Approximate values from a learned model

Lu2 Ni1 O4 [C2/m, #12] by ML-r2SCAN+U -> hydrostatic pressure coefficient of the energy gap -19 meV/GPa
As1 Ba2 Ca2 O1 P1 [Cm, #8], at a temperature of 300 K by ML-r2SCAN -> median velocity of the phonons responsible for heat conduction 2.40 km s⁻¹
Cu3 P1 S1 Se3 [Pmn21, #31] by ML-r2SCAN+rVV10 shifted to the HSE06 gap -> refractive index along the c axis at 589 nm 3.83
Au7 Ge7 Rb7 S24 Zn2 [Cmcm, #63] by ML-r2SCAN+rVV10 -> conduction-band density-of-states effective mass 0.70 m₀
Ac1 Ge1 Se4 Tl1 [P21/m, #11] by ML-r2SCAN -> non-SOC r2SCAN band gap 1.80 eV
In4 La5 Sn1 [P4/mmm, #123] by ML-r2SCAN -> imaginary dielectric function ε_2 (interband only) at 1 eV 45.1
CsRbCl2 [R-3m] by ML-r2SCAN -> non-SOC r2SCAN band gap 5.60 eV
Cu2 Pt5 Zn5 [C2/m, #12] by ML-r2SCAN -> max. plasma freq. 6.46 eV